Machine-learning estimates for real and hypothetical materials

orthorhombic ordered W0.5Mo0.5Se2 (Cmm2, #35), tantalum at the tungsten position (Ta_W) by ML-r2SCAN+rVV10 with HSE06 band edges (remark: further charges may be stable) => (0/-1) thermodynamic transition level above the valence band edge 0.1 eV
Cu4ZrSe4 (P-43m), Fe on Cu's site by ML-r2SCAN+rVV10 with HSE06 band edges (remark: further charges may be stable) => (0/-1) thermodynamic transition level above the valence band edge 2.0 eV